# Machine-learning estimates for materials that may not exist (not calculations)

At the ML model of a dielectric-dependent hybrid with spin–orbit coupling level, the β-AlGaO₃–β-Ga₂O₃ heterointerface on a (2̄01) β-Al₁.₂₅Ga₀.₇₅O₃ substrate (remark: this method failed a lab check) shows a conduction band offset of β-Ga₂O₃ with respect to β-AlGaO₃ of -0.92 eV.
According to ML-HSE06+D3, Ge(SeO₃)₂ (space group P3̄) has an estimated band gap of 5.18 eV.
At the ML-HSE06 level, Pu2O2S (space group P-3m1) shows an estimated band gap of 1.80 eV.
According to ML-r2SCAN+rVV10, CsGaAs (space group C2/m) has an estimated band gap of 0.42 eV.
At the ML-r2SCAN with HSE06's shift level, melt-quenched amorphous Sb₂₃As₁₈Te₅₂Ge₇ (remark: a learned potential made the glass; this method failed a lab check) shows an estimated Tauc gap of 0.63 eV.
According to ML-r2SCAN+rVV10 with HSE06 band edges, CuAu(101) bonded to ZrSiO₄(100) (zircon type) has an electron barrier height of 2.21 eV.
According to ML-r²SCAN, melt-quenched amorphous Si₀.₈₄Y₀.₁₁Mg₀.₀₅O₁.₃₅₅N₀.₃₆ (remark: a learned potential made the glass) has a ΔE_f of -2.54 eV atom⁻¹.
According to ML-r²SCAN, Sc3Zn2Al3 (space group Cmcm) has a ΔH_f of -0.45 eV atom⁻¹.
According to ML-r2SCAN+rVV10, TiTaS₄ (space group P2/m) has a K_0 of 43.9 GPa.
At the ML-r²SCAN level, AgAlS2 (space group P-4m2) (remark: without LO-TO splitting) shows an ω_max(Γ) of 459 cm-1.
According to ML-r²SCAN, Mg₄Se₃O (space group P3m1) has an ion-clamped dielectric constant of 4.17.
According to ML-r2SCAN+rVV10, a (010)-oriented Na₂CdZrSe₄ surface (space group Pc) has an E_vac − E_VBM of 5.63 eV.
At the ML-r²SCAN level, Ba₂Ca₃Zr₁₀O₂₅ (space group P1̄) (remark: without LO-TO splitting) shows an ω_max(Γ) of 772 cm-1.
According to ML-r2SCANh, Bi2CdO4 (space group P4/ncc) has an ion-clamped dielectric constant of 4.63.
At the ML-r²SCAN level, the a-SiO₂/a-HfO₂ interface with Lu–Yb oxide interlayer (cation ratio 50:50, total cation dose 10.9×10¹⁴ cm⁻²) (remark: a learned potential made the glass; this method failed a lab check; the HfO2 is largely crystalline) shows a threshold-voltage change (ΔV_TH) of -0.262 V.
According to an ML model of a dielectric-dependent hybrid with spin–orbit coupling, the NaNbO₃–LaScO₃ heterointerface on a (001) LaInO₃ substrate (remark: this method failed a lab check) has a valence band offset of NaNbO₃ with respect to LaScO₃ of 0.33 eV.